formula & space group & case & theory & remark & result \\
\hline
melt-quenched amorphous Ge–Se (33 at.% Ge and 67 at.% Se) & - & - & ML-HSE06 hybrid DFT & a learned potential made the glass & predicted Eg excluding tail states 2.2 eV \\
PbZrxGe1−xO3 (x = 0.25)/Ba0.5Pb0.5Hf0.75Ti0.25O3, strained to Sr0.5Ca0.5Zr0.75Ti0.25O3 (001) & - & - & an ML model of a dielectric-dependent hybrid+SOC & this method failed a lab check & conduction band offset ΔEc (positive if lower in PbZr0.25Ge0.75O3) 0.4 eV \\
amorphous ZrO2 on 3C-SiC & - & - & ML-r2SCAN with hybrid band edges & a learned potential made the glass; this method failed a lab check & conduction-band offset ΔEc (ZrO2 minus 3C-SiC) 1.9 eV \\
BaY2CoO5 & Pnma & (001) surface, from the bulk band edges & ML-r2SCAN+U & - & IP 4.2 eV \\
P6/mmm MgB2(10-10) on P21/c Pb2O3(100) & - & - & ML-r2SCAN+rVV10 with HSE06 band edges & this method failed a lab check & electron barrier height 0.4 eV \\
melt-quenched amorphous In0.62Ti0.24Sc0.14Ox & - & - & ML-r2SCAN with HSE06's shift & a learned potential made the glass; this method failed a lab check & predicted optical band gap (Tauc) 3.4 eV \\
PdSi(011) covered by Ca3SnO(110) & - & - & ML-r2SCAN+rVV10 & this method failed a lab check & work of separation per unit area 1.7 J/m² \\
1L TiS3 in contact with Nb(110) & - & - & ML-r2SCAN+rVV10 with HSE06 band edges & this method failed a lab check & electron barrier height -0.1 eV \\
TaAg6Ni & P4/mmm & (112) surface & ML-r2SCAN meta-GGA & - & work function φ 4.5 eV \\
Sn21Ga7In2Tm13 & P-3m1 & - & ML-PBEsol+SOC & - & intrinsic resistivity at 300 K 38 uOhm cm \\
melt-quenched amorphous La-Y-Si-O-N (cation ratio La:Y:Si = 46:35:19, N/(N+O) = 0.2) & - & - & ML-r2SCAN meta-GGA & a learned potential made the glass & predicted band gap (tail states included) 3.0 eV \\
Au2Ga15VSc12Zr8 & P4/mmm & - & ML-r2SCAN meta-GGA & - & G 56 GPa \\